Properties predicted by machine learning for known or invented materials:

crystal & space group & case & functional & remark & result \\
\hline
La2ZnSc6 & Cmmm, #65 & - & ML-DFT-r2SCAN & - & volume-normalised absorption cross-section of a small spherical particle in water over 700–1350 nm 5.11 μm²/μm³ \\
Nb13Si3WC7 & P4mm & - & ML-DFT-r2SCAN & - & elastic constant C11 411 GPa \\
Al3LuO6 & P212121, #19 & at T = 300 K & ML-DFT-r2SCAN & - & lattice heat conductivity 6.8 W/mK \\
Sr3Ta3B3Rh19 & Cm, #8 & - & ML-DFT-r2SCAN & - & E_coh (SOC) 5.64 eV/atom \\
AgPt3Ca2Sb4 & P-4m2, #115 & - & ML-DFT-r2SCAN & - & product of electrical resistivity ρ and carrier mean free path λ 22.1 ×10⁻¹⁶ Ω m² \\
PbCH5SBr3 & Cm, #8 & - & ML-r2SCAN + spin-orbit coupling & - & spin-splitting parameter α of the valence band 0.4376 eV Å \\
BaMg5O6 & C2/m & at 300 K & ML-DFT-r2SCAN & - & thermal-conductivity-weighted median phonon lifetime 1.57 ps \\
Zr2PdS4 & Cm, #8 & - & ML-DFT-r2SCAN & - & volume per atom 20.9 Å^3/atom \\
Ir2MnNb & Fm-3m, #225 & - & ML-DFT-r2SCAN & - & crystallographic density Dx 14.7 g/cm³ \\
YBi2InO6 & P21/c & - & ML-r2SCAN shifted to the HSE06 gap + spin-orbit coupling & - & theoretical maximum power conversion efficiency of a 0.5 μm thick solar cell from direct absorption 0.4 % \\
amorphous 77.5ZnO-17.8WO3-4.7Ga2O3 (mol%) & - & - & ML-r2SCAN+rVV10 & a learned potential made the glass & average cation coordination number 4.44 \\
RhPbKCl6 & P-31c, #163 & - & ML-r2SCAN + spin-orbit coupling & - & spin-splitting parameter α of the valence band 0.0000 eV Å \\
AgW3 & P2/m, #10 & - & ML-DFT-r2SCAN & - & unscreened free-electron (Drude) plasma energy 5.39 eV \\
Zn3MgS4 & I-42m, #121 & - & ML-r2SCAN+rVV10 and r2SCAN & - & highest shear-mode piezoelectric charge coefficient 4.5 pC/N \\
In4NiZr & P4/mmm, #123 & - & ML-DFT-r2SCAN & - & volume-normalised absorption cross-section of a small spherical particle in water over 700–1350 nm 5.21 μm²/μm³ \\
IrRhMnW & Pmmm, #47 & - & ML-DFT-r2SCAN & - & volume-normalised absorption cross-section of a small spherical particle in water over 400–700 nm 7.18 μm²/μm³ \\
CuSO3 & C2/m & - & ML-r2SCAN+rVV10 shifted to the HSE06 gap & - & n at 589 nm 2.19 \\
Nb2Os3Pt3 & Pmmm & - & ML-DFT-r2SCAN & - & shear sound velocity 3.17 km/s \\
Ir4RhFe5 & P4/mmm, #123 & - & ML-DFT-r2SCAN & probably metallic, and in good metals electrons carry most of the heat & κL,min 1.05 W/mK \\
Pt2Al3ZrMg2 & C2/m, #12 & - & ML-DFT-r2SCAN & - & (ρλ)_max (worst transport axis) 26.8 ×10⁻¹⁶ Ω m² \\
Zn3AgBa3 & Imm2, #44 & - & ML-DFT-r2SCAN & - & volume-normalised absorption cross-section of a small spherical particle in water over 700–1350 nm 5.73 μm²/μm³ \\
Ni5Pt2Y4 & R-3m, #166 & - & ML-DFT-r2SCAN & - & reflectivity at 450 nm 53.0 % \\
Cs2Te3 & Cmc21, #36 & nitrogen on the tellurium site (NTe) & ML-DFT-HSE06 & further charges may be stable & (0/-1) acceptor level below the conduction band 0.01 eV \\
Hf14Te3Mo8C4N3 & P-6m2 & - & ML-DFT-r2SCAN & - & imaginary part of the interband dielectric function at 1.5 eV 24.2 \\
LaNiSiTa2 & P4/nmm, #129 & - & ML-DFT-r2SCAN & - & DOS at the Fermi level 0.67 per eV per atom \\
InSc10Sb4Se7 & P-62m, #189 & - & ML-DFT-r2SCAN & - & transverse contraction ratio 0.258 \\
GaInAg2S4 & I-4, #82 & zinc on the gallium site (ZnGa), at the allowed chemical potentials that minimize its formation energy & ML-r2SCAN with HSE06 band edges & further charges may be stable & formation energy E_f of the defect with charge -1 for a Fermi level at the top of the valence band 1.25 eV \\
CoAsS (120) grown on AgLaOS (001) & - & - & ML-r2SCAN+rVV10 & - & interface dipole Δ 0.52 eV \\
Ca2AcH7 & P41212, #92 & - & ML-DFT-r2SCAN & - & r2SCAN band gap without spin-orbit coupling 2.94 eV \\
amorphous Ge71H23Ti6 (density 2.160 g/cm³) & - & - & ML-r2SCAN+rVV10 & a learned potential made the glass; the potential biases the coordination & mean coordination number ⟨r⟩ 4.0 \\
Li3TeSe3Br & R3m, #160 & - & ML-r2SCAN+rVV10 shifted to the HSE06 gap & - & c-axis refractive index at 589 nm 2.30 \\
Rh4Pd20Ga8LaBa3 & P4/mmm, #123 & - & ML-DFT-r2SCAN & - & reflectivity at 450 nm 54.1 % \\